Surrogate-model predictions

[surrogate r²SCAN+rVV10] P-62m TaN(11-20) on P63/mmc Lu(10-11): work of separation = 3.97 J/m²
[surrogate r²SCAN+rVV10] rock-salt MgO (100)/cubic Li2Te (110): work of separation = 0.33 J/m²